Machine-learning estimates:

| formula | space group | case | theory | result |
|---|---|---|---|---|
| ZnFeV4O12 | #15 | 300 K | ML-r²SCAN+U | lattice thermal conductivity at a grain size of 100 nm 1.8 W/mK |
| K4Sc2Si27 | #12 | - | ML-DFT-r2SCAN | density of states at the Fermi energy 0.24 per eV per atom |
| arsenic pentoxide (As2O5) | #15 | - | ML-DFT-HSE06 | reflectivity below the band gap 0.10 |
| Cmc21 BaMgF4(010) on Fm-3m MgO(100), fit 2 | - | - | ML-r²SCAN+rVV10 | minimum distance across the interface d_min 2.1 Å |